Surrogate-model predictions

We ran ML-estimated r2SCAN meta-GGA on Mn_i diffusion in diamond-cubic C [Fd-3m] (+3 charge state) and found that its migration barrier is 2.34 eV.
When C on O's site next to P on O's site in β-Ga2O3 [C2/m] is calculated with estimated HSE06 hybrid DFT (remark: shallow levels aren't counted), the Ec − ε(7+/5+) is 3.28 eV.
When Be at an interstitial site paired with Ca replacing Zr in monoclinic O2Zr is calculated with surrogate HSE06 hybrid DFT (remark: shallow levels aren't counted), the ε(0/2-) − Ev is 4.75 eV.
When B on C's site next to O on Si's site in 4H-SiC [P63mc] is calculated with ML-predicted HSE06 hybrid DFT (remark: shallow levels aren't counted), the ε(0/1-) − Ev is 1.99 eV.
When diffusion of the As_O-Va_O complex in polar orthorhombic HfO2 [Pca21] (-1 charge state) is calculated with ML-estimated r2SCAN meta-GGA, the migration barrier is 3.02 eV.
We ran ML-predicted HSE06 hybrid DFT on F at an interstitial site paired with a vacant Se site in 2H-Se2W and found that its pair binding energy (positive means attraction) for neutral pair from neutral constituents is 0.77 eV.
We ran estimated HSE06 hybrid DFT on Zn replacing B paired with Be replacing B in h-BN [P63/mmc] and found that its pair binding energy (positive means attraction) for Be_B^× + Zn_B^• ⇌ (Be_B–Zn_B)^• is 1 eV.
We ran ML-predicted HSE06 hybrid DFT on Mn replacing Al paired with B replacing Al in wurtzite AlN and found that its pair binding energy (positive means attraction) for EF at the VBM is -0.08 eV.